ML-HSE06, on the structure from r2SCANh gives RaAlIn2MoO8 [P42/m, No. 84] a high-frequency dielectric constant (HSE06) of 4.4.